Al2Si2Ni2Pd3Pt3 (R-3) / ML-r²SCAN / plasma frequency ωp 3.72 eV
Sr2CuAu4Si3 (P-4m2) / ML-r²SCAN / plasma frequency ωp 4.78 eV
BaZnCuSi3 (Fmmm) / ML-r²SCAN / plasma frequency ωp 2.17 eV
Ti4VCu6P7 (P-62m) / ML-r²SCAN / plasma frequency ωp 1.62 eV
La2NiZn7 (P-4m2) / ML-r²SCAN / plasma frequency ωp 4.25 eV
Ba2Ir3 (Cmce) / ML-r²SCAN / plasma frequency ωp 3.26 eV
Zr3Ru2Mg (Pmmm) / ML-r²SCAN / plasma frequency ωp 3.09 eV
Ca12Ni6In (I4/mcm) / ML-r²SCAN / plasma frequency ωp 2.08 eV